a-Ca0.9Al0.1O1.05 on top of Si / ML-r2SCAN with hybrid band edges (remark: a learned potential made the glass; this method failed a lab check) / conduction-band offset (insulator minus the semiconductor) 1.3 eV
a-Hf0.7Ta0.3O2.15 on top of AlGaAs2 / ML-r2SCAN with hybrid band edges (remark: a learned potential made the glass; this method failed a lab check) / conduction-band offset (insulator minus the semiconductor) 0.9 eV
a-Nd0.7Y0.3O0.91N0.39 on top of GaN / ML-r2SCAN with hybrid band edges (remark: a learned potential made the glass; this method failed a lab check; 4f levels left out) / conduction-band offset (insulator minus the semiconductor) 0.6 eV
a-LuNbO4 on top of GaN / ML-r2SCAN with hybrid band edges (remark: a learned potential made the glass; this method failed a lab check) / conduction-band offset (insulator minus the semiconductor) 1.1 eV